IrCo4MnSc2B2 (#127) by ML-DFT-r2SCAN -> unscreened Drude plasma energy 2.51 eV
Y6P2S (#14) by ML-DFT-r2SCAN -> unscreened Drude plasma energy 1.55 eV
BNi4Ga (Cmmm) by ML-DFT-r2SCAN -> unscreened Drude plasma energy 4.23 eV
In3AuAgIrY3 (#174) by ML-DFT-r2SCAN -> unscreened Drude plasma energy 3.66 eV